Estimates, from a fitted model

ML-estimated formation enthalpy [eV/atom]
Cs3Zr3H6N7, -0.80
NiAu2 (I4/mmm, No. 139), 0.03
Sc20AsRh3S7, -1.28
NiCo2 (P6222), -0.04
Rb2SnF6, -2.97
Cr4AgBiTe14, -0.25
NaLaCl4, -2.56
SrZrMn2O7, -2.71
LaIn2, -0.58
Y3Li11, 0.01
RbInBr4, -1.40
CrV2O2, -1.78
RhBr3, -0.59
Fe3AsCl9, -1.01
Na2Cu2GeO5, -1.54
Yb2Te3, -1.46
Tl2MgF4, -2.63
Rb2NaLaI6, -1.68
KLiTm2Mn2O8, -2.75
Ca2PdWO6, -2.48
CaCd2Au4, -0.43
Mn4Si (P63/mmc, No. 194), -0.21
CuO3, -0.17
ScV3O9, -2.66